Values estimated by a neural network for materials that may not exist (not first-principles results).

ML-r2SCAN+U+rVV10 run on CrAgBr4 [C2/m, no. 12] finished: electron effective mass = 2.40 mₑ
ML-r2SCAN meta-GGA run on Fe3CdTi7N8 [P-4m2, no. 115] finished: formation enthalpy = -1.38 eV/atom
ML-r2SCAN meta-GGA run on K2CN2 [C2/m, no. 12] (remark: without LO-TO splitting) finished: highest optical phonon frequency at Γ = 2036 cm^-1
ML-r2SCAN+rVV10 with HSE06 band edges run on ML MoSSe (Se side down) on an IrO2 (110) electrode (remark: this method failed a lab check) finished: n-type Schottky barrier height = 1.71 eV
ML-r2SCAN meta-GGA run on arsenic in copper at 750 K finished: grain-boundary segregation free energy ΔG_seg = -0.59 eV
ML-r2SCAN on a learned potential's paths run on Y5InGe2 [I4/mcm], Y migration by the vacancy mechanism, path: the easiest finished: diffusion energy barrier = 0.83 eV
an ML model of the study of a defect (r2SCAN, against HSE06's band edges) run on Ni3CuO4 [Pc, no. 7], Ca_i (remark: further charges may be stable) finished: defect formation energy E_f (EF at midgap, most favorable chemical potentials) = 5.95 eV
ML-r2SCAN+rVV10 run on P42/mnm Ti2N(110) on P63/mmc SrIn2P2(0001) (remark: this method failed a lab check) finished: interfacial work of separation = 3.08 J/m²
ML-r2SCAN+rVV10 run on C12H16N2O6S2 [P21/c] finished: estimated electronic band gap = 3.39 eV
ML-r2SCAN+rVV10 run on CdBa2TeI2O10 [P-1, no. 2] finished: bulk modulus B0 = 56 GPa
ML-r2SCAN with HSE06 band edges run on Co4CO8 [Pmmn, no. 59], Co_i, in the growth that favours it most (remark: further charges may be stable) finished: midgap formation energy = 2.77 eV
ML-r2SCAN+rVV10 with HSE06 band edges run on monolayer h-BN on Cu3Au(111) (remark: this method failed a lab check) finished: n-type Schottky barrier height = 3.27 eV
ML-r2SCAN+rVV10 with HSE06 band edges run on trigonal SrMg2As2 (10-11)/bixbyite Lu2O3 (110) interface finished: VBO (SrMg2As2 relative to Lu2O3) = 3.09 eV
ML-r2SCAN meta-GGA run on PtRh2Ge [Cmcm, no. 63] finished: estimated electronic band gap = 0.00 eV
ML-r2SCAN meta-GGA run on Sr24HoIr7O48 [P-1] finished: shear elastic modulus = 46.0 GPa
an ML model of the study of adsorption in HSE06 (starting from r2SCAN+rVV10's structures) run on Al2Ni2Y [I4/mmm, no. 139], (001) surface finished: hybrid-DFT (HSE06) adsorption energy for *O = -2.34 eV